B2 ThTe (110) on top of hexagonal CdSe (101̄0), fit 2 was studied in ML-r2SCAN+rVV10 (remark: this method failed a lab check), where its ideal work of separation (W_sep) equals 1.1 J m-2.
rhombohedral Sb (0001) on top of tetragonal YPO₄ (110) was studied in ML-r2SCAN+rVV10 (remark: this method failed a lab check), where its ideal work of separation (W_sep) equals 0.3 J m-2.
I41/amd MoB(001) on Fm-3m CaTe(100) was studied in ML-r2SCAN+rVV10 (remark: this method failed a lab check), where its ideal work of separation (W_sep) equals 1.0 J m-2.
hexagonal MoN (101̄0) on top of L12 NbRh₃ (100) was studied in ML-r2SCAN+rVV10 (remark: this method failed a lab check), where its ideal work of separation (W_sep) equals 4.5 J m-2.
Within ML-r2SCAN+rVV10, cubic LaB₆ (111) on top of tetragonal Ta₃B₂ (110) (remark: this method failed a lab check) is found to have an ideal work of separation (W_sep) of 3.6 J m-2.
Within ML-r2SCAN+rVV10, hexagonal Be (0001) on top of B1 MgO (100) (remark: this method failed a lab check) is found to have an ideal work of separation (W_sep) of 0.5 J m-2.
Within ML-r2SCAN+rVV10, hexagonal InGaO₃ (112̄0) on top of trigonal BaMg₂Sb₂ (101̄1) (remark: this method failed a lab check) is found to have an ideal work of separation (W_sep) of 1.4 J m-2.
P-31m Ta2N(10-10) on R-3m Cs2O(0001) was studied in ML-r2SCAN+rVV10 (remark: this method failed a lab check), where its ideal work of separation (W_sep) equals 0.6 J m-2.